# Values estimated by a neural network for materials that may not exist (not simulated directly)

[ML-HSE06 hybrid DFT] monoclinic ZrSe2Te (001) (P21/m, No. 11), from the bulk band edges: ionization energy = 5.49 eV
[ML-HSE06 hybrid DFT] monoclinic La5Rh2O12 (100) (C2/m, No. 12), from the bulk band edges: ionization energy = 3.62 eV
[ML-HSE06 hybrid DFT] monoclinic ZrCu2O4 (001) (P21/c, No. 14), from the bulk band edges: ionization energy = 7.15 eV
[ML-r2SCAN meta-GGA] hexagonal Ca3AlN3 (21-30) (P63/m, No. 176), from the bulk band edges: ionization energy = 2.96 eV